compound	method	remark	formation energy per atom [eV atom⁻¹]
amorphous Hf96Sc4 oxide	ML-r2SCAN+rVV10	a learned potential made the glass	-3.73
amorphous Sb-S-Ga-Ge (38 at.% S, 14 at.% Ga and 10 at.% Ge, balance Sb)	ML-r2SCAN+rVV10	a learned potential made the glass	-0.24
amorphous Sc51Co28La21 oxide	ML-r2SCAN+rVV10	a learned potential made the glass	-3.31
amorphous Se-Ge-S (24 at.% Ge and 23 at.% S, balance Se)	ML-r2SCAN+rVV10	a learned potential made the glass	-0.15
amorphous Co62B30Sc8	ML-r²SCAN	a learned potential made the glass	-0.10
amorphous C75N25 at 2.818 g/cm³	ML-r2SCAN+rVV10	a learned potential made the glass	0.23
amorphous silicon boron phosphorus oxide (Si0.53B0.23P0.24O2.005)	ML-r2SCAN+rVV10	a learned potential made the glass	-2.69
amorphous Te-Ge-Al (28 at.% Ge and 23 at.% Al, balance Te)	ML-r2SCAN+rVV10	a learned potential made the glass	-0.16
amorphous Al24.7Ba6.8Si6.4La4.7O44.8N12.6	ML-r2SCAN+rVV10	a learned potential made the glass	-2.82
amorphous Zr32.5Hf1.7O60.5N5.3	ML-r2SCAN+rVV10	a learned potential made the glass	-3.48
amorphous Fe-Ir-Y-B (27 at.% Ir, 10 at.% Y and 4 at.% B, balance Fe)	ML-r²SCAN	a learned potential made the glass	-0.07
amorphous Ge-Te-Se (34 at.% Te and 32 at.% Se, balance Ge)	ML-r2SCAN+rVV10	a learned potential made the glass	-0.06
amorphous Al77La12Y11 oxynitride with 30% N	ML-r2SCAN+rVV10	a learned potential made the glass	-2.74
amorphous lead phosphorus barium oxide (Pb0.48P0.35Ba0.17O1.525)	ML-r2SCAN+rVV10	a learned potential made the glass	-2.23
amorphous Te-Se-Sn-Sb (39 at.% Se, 15 at.% Sn and 4 at.% Sb, balance Te)	ML-r2SCAN+rVV10	a learned potential made the glass	-0.06
amorphous Al19Si13.6Y6.2O53.9N7.3	ML-r2SCAN+rVV10	a learned potential made the glass	-2.98